Machine-learning estimates for possibly hypothetical materials:

formula  space group  system  theory  remark  result
amorphous B0.6Al0.19Si0.14Ti0.07Ox  -  -  ML-r2SCAN+rVV10  a learned potential made the glass  mass density ρm 2.21 g cm⁻³
o-P2O5  -  -  ML-HSE06  -  high-frequency dielectric constant 2.37
La6Ti6Au3O16  #12  -  ML-r²SCAN  -  ΔHf -3.12 eV atom⁻¹
Tl dissolved in Al at 550 K  -  -  ML-r²SCAN  -  free energy of grain boundary segregation -0.76 eV
Bi4Cu3MoO12  #11  -  ML-r²SCAN  -  rigidity modulus 32.5 GPa
Sr2(ClO2)4·7H2O  #15  -  ML-r2SCAN+rVV10  -  valence-band hole effective mass 13.7 m_0
amorphous S0.36As0.26Ge0.24Si0.14  -  -  ML-HSE06  a learned potential made the glass  estimated electronic gap not counting tail states 2.09 eV
HfTaN3  #32  -  ML-r²SCAN  -  ion-clamped dielectric constant (r²SCAN) 11.3
PdSe2(001)/LaInO3(100) interface  -  -  ML-r2SCAN+rVV10 with HSE06 band edges  -  valence-band offset (PdSe2 minus LaInO3) 1.92 eV
monolayer h-BN on Nb(110)  -  -  ML-r2SCAN+rVV10 with HSE06 band edges  this method failed a lab check  Schottky barrier to the conduction band 1.95 eV
TiReO4  P2/c  (10-1) surface  ML-r2SCAN+rVV10  -  E_vac − E_VBM 5.31 eV
Zn0.125Mg0.875S0.8125Te0.1875/GaAs0.5625Sb0.4375 on In0.625Ga0.375As(001)  -  -  ML-HSE06 with spin–orbit coupling  this method failed a lab check  conduction-band offset (GaAs0.5625Sb0.4375 minus Zn0.125Mg0.875S0.8125Te0.1875) -0.62 eV
crystalline RuTi–amorphous Al2O3 interface  -  -  ML-r²SCAN  a learned potential made the glass; this method failed a lab check  effective work function of the metal on the dielectric 4.12 eV
stack of two ZrTaSe4 monolayers  -  -  ML-r2SCAN+rVV10  this method failed a lab check  reversible work of separation per unit interface area 0.333 J m-2
Fr3K2Na4As3  #4  -  ML-r²SCAN  -  valence-band hole effective mass 2.88 m_0
BaAuO2  #166  -  ML-r2SCANh  -  ε(0) 10.0
Rh7Si2  #162  -  ML-r²SCAN  -  plasma frequency ωp 3.80 eV
PdTa on amorphous HfSiO4  -  -  ML-r²SCAN  a learned potential made the glass; this method failed a lab check  effective work function of the metal on the dielectric 4.40 eV
Cs2F2Hg2I  #71  (107) surface  ML-r2SCAN+rVV10  -  work function Φ 3.42 eV
ZnPt2AlSi  #129  (103) surface  ML-r²SCAN  -  work function Φ 4.63 eV
crystalline IrTc–amorphous Al2O3 interface  -  -  ML-r²SCAN  a learned potential made the glass  unrelaxed work of separation 1.75 J m-2
RhSb–amorphous ZrO2 interface  -  -  ML-r²SCAN  a learned potential made the glass  unrelaxed work of separation 0.19 J m-2
amorphous Co0.41Ti0.37Ir0.22  -  -  ML-r²SCAN  a learned potential made the glass; the modulus is about 15% above a fully relaxed glass's  elastic modulus 142 GPa
Y3FeAlS7  #173  S vacancy (Vac_S) diffusion, ion charge: -2, path: the easiest  ML-r2SCAN on a learned potential's paths  -  activation energy for migration 0.99 eV